Calculated results with some random noise added

approximate HSE06 run on alpha-Al2O3 (space group R-3c), nearest-neighbour configuration of Cl occupying one O site and a single Zn atom replacing Al finished: ε(+2/+1) above the valence band maximum = 0.58 eV